Neural-network predictions for real and hypothetical materials

ML-DFT-r2SCAN run on TiPd6Al (P4/mmm) finished: transverse sound velocity = 2.71 km s⁻¹
ML-DFT-r2SCAN run on Tl3Mg5O4 (P-1) finished: Young's modulus E = 62 GPa
ML-r2SCAN shifted to the HSE06 gap with spin–orbit coupling run on Rb4TeP2PbSe2O8 (P-1) finished: predicted absorption onset energy minus bandgap = 0.059 eV
ML-DFT-r2SCAN run on LaScAuSn (F-43m) finished: total solar absorptance of an opaque surface = 46.9 %
ML-DFT-r2SCAN run on GePt2O4 (R-3) finished: effective mass of electrons in the (001) plane = 1.56 m0
ML-r2SCAN+rVV10 run on Hf3Nb3Ga2Bi7 (P-4m2) finished: bulk modulus divided by modulus of rigidity = 1.66
ML-DFT-r2SCAN run on PrTi6Se8 (R-3) finished: small-sphere absorption in water over the 700–1350 nm range = 6.98 μm²/μm³
ML-DFT-r2SCAN run on PtIr2Zn3Ga3 (P-62m) finished: ε″ (interband, 1 eV) = 35.7
ML-r2SCAN+rVV10 shifted to the HSE06 gap run on Li2HgCl4 (P42/nmc) finished: predicted absorption onset energy minus bandgap = 0.152 eV
ML-r2SCAN+rVV10 run on FrMnAs (P4/nmm) finished: volume per atom = 29.0 A^3/atom
ML-r2SCAN+U run on Mn-cordierite (Mn2Al4Si5O18) finished: elastic stiffness constant C11 = 201 GPa
ML-r2SCAN+rVV10 run on interface between CoAl(110) and spinel-structured ZnGa2O4(001) (remark: this method failed a lab check) finished: W_ad (capped at 2γ_metal) = 1.44 J m⁻²
ML-DFT-r2SCAN run on Nb2WMo2O14 (C2/c), at 300 K finished: median mean free path (MFP) of heat-conducting phonons = 12.1 nm
ML-r2SCAN+rVV10 run on Zr5Te4(110) on a KNdTe2(0001) substrate finished: interface dipole potential = 1.58 eV
ML-DFT-r2SCAN run on InSc(BO3)2 (R-3), at 300 K finished: median τ of heat-carrying phonons = 12.3 ps
ML-DFT-HSE06 run on Na6BeO4 (P63mc) finished: predicted smallest valence-to-conduction band separation at the same k-point = 3.67 eV